Crystal	Symmetry	Method	Bulk modulus B [GPa]
monoclinic KBe2B3O7	#15	ML-r²SCAN	62
orthorhombic NaRhCoSi	#47	ML-r²SCAN	89
orthorhombic GaPtSnO6	#33	ML-r2SCAN+U	207
Be4Al7GaO16	P1	ML-r²SCAN	231